PdHf2Se4 (space group P3m1); ML-r2SCAN+rVV10; E_coh per atom 5.35 eV per atom
K2TeGeP2 (space group Pmc21); ML-r2SCAN+rVV10; E_coh per atom 3.09 eV per atom
Ag8CuIn2 (space group C2/m); ML-r2SCAN+rVV10; E_coh per atom 3.10 eV per atom
PtO3 (space group P3m1); ML-r2SCAN meta-GGA; E_coh per atom 3.70 eV per atom
K7OI4 (space group C2/m); ML-r2SCAN+rVV10; E_coh per atom 2.68 eV per atom
Sn2TaS2N (space group P3121); ML-r2SCAN meta-GGA; E_coh per atom 4.91 eV per atom
Fe3CaP8 (space group P2/m); ML-r2SCAN meta-GGA; E_coh per atom 4.10 eV per atom
NaTi9Co3Au2 (space group P-1); ML-r2SCAN meta-GGA; E_coh per atom 4.52 eV per atom
Pt36OsTe18Se17 (space group P3m1); ML-r2SCAN+rVV10; E_coh per atom 4.71 eV per atom
Ba4Sr5Sc2Si2Mo4 (space group Pm); ML-r2SCAN meta-GGA; E_coh per atom 3.49 eV per atom
InGaThF6 (space group P-31c); ML-r2SCAN+rVV10; E_coh per atom 5.13 eV per atom
Y2NiSi (space group Amm2); ML-r2SCAN meta-GGA; E_coh per atom 5.02 eV per atom
Ti3NS3 (space group P21/m); ML-r2SCAN meta-GGA; E_coh per atom 5.64 eV per atom
Hf2NbMoIr3Os2 (space group R-3m); ML-r2SCAN meta-GGA; E_coh per atom 7.48 eV per atom
ordered Mg0.5Zn0.5Al (space group R-3m); ML-r2SCAN meta-GGA; E_coh per atom 2.57 eV per atom
CaPo (space group Fm-3m); ML-r2SCAN+rVV10; E_coh per atom 3.90 eV per atom